Properties predicted by machine learning (not calculations):

Ba₂GaGeN (No. 11), Mn at the Ge position (MnGe), optimal growth conditions for forming the defect / ML-r2SCAN+rVV10 with HSE06 band edges (remark: further charges may be stable) / formation energy E_f of the defect with charge +1 for a Fermi level at the top of the valence band 1.43 eV
InSiSe₃ (No. 162), F at the Se position (FSe), optimal growth conditions for forming the defect / ML-r2SCAN+rVV10 with HSE06 band edges (remark: further charges may be stable) / formation energy E_f of the defect with charge +1 for a Fermi level at the top of the valence band -0.20 eV
Ba₃ZnPtO₆ (No. 167), B at the O position (BO), optimal growth conditions for forming the defect / ML-r2SCAN with HSE06 band edges (remark: further charges may be stable) / formation energy E_f of the defect with charge +1 for a Fermi level at the top of the valence band 4.35 eV
BaSr₂Sb₂ (No. 164), Sb self-interstitial (Sbᵢ), optimal growth conditions for forming the defect / ML-r2SCAN+rVV10 with HSE06 band edges (remark: further charges may be stable) / formation energy E_f of the defect with charge +1 for a Fermi level at the top of the valence band 1.49 eV
Ba₂Zr₇O₁₆ (No. 148), H interstitial defect (Hᵢ), optimal growth conditions for forming the defect / ML-r2SCAN with HSE06 band edges (remark: further charges may be stable) / formation energy E_f of the defect with charge +1 for a Fermi level at the top of the valence band -2.07 eV
BaS (P42/mmc), Br on S's site, in the growth that favours it most / ML-r2SCAN with HSE06 band edges (remark: further charges may be stable) / formation energy E_f of the defect with charge +1 for a Fermi level at the top of the valence band -2.59 eV
Ba₃Si₂As₄ (No. 15), O at the As position (OAs), optimal growth conditions for forming the defect / ML-r2SCAN+rVV10 with HSE06 band edges (remark: further charges may be stable) / formation energy E_f of the defect with charge +1 for a Fermi level at the top of the valence band 0.68 eV
YInSe₂ (No. 160), In self-interstitial (Inᵢ), optimal growth conditions for forming the defect / ML-r2SCAN+rVV10 with HSE06 band edges (remark: further charges may be stable) / formation energy E_f of the defect with charge +1 for a Fermi level at the top of the valence band 0.63 eV
Bi₃Al₅O₁₂ (No. 230), H interstitial defect (Hᵢ), optimal growth conditions for forming the defect / ML-r2SCAN with HSE06 band edges (remark: further charges may be stable) / formation energy E_f of the defect with charge +1 for a Fermi level at the top of the valence band -1.03 eV
SbAs₃Se₆ (No. 11), Co at the Sb position (CoSb), optimal growth conditions for forming the defect / ML-r2SCAN+rVV10 with HSE06 band edges (remark: further charges may be stable) / formation energy E_f of the defect with charge +1 for a Fermi level at the top of the valence band 1.22 eV
AlVO4 (P-1), Mo on V's site, in the growth that favours it most / ML-r2SCAN with HSE06 band edges (remark: further charges may be stable) / formation energy E_f of the defect with charge +1 for a Fermi level at the top of the valence band -2.87 eV
CaAl₂Se₄ (No. 81), Ca self-interstitial (Caᵢ), optimal growth conditions for forming the defect / ML-r2SCAN+rVV10 with HSE06 band edges (remark: further charges may be stable) / formation energy E_f of the defect with charge +1 for a Fermi level at the top of the valence band 0.86 eV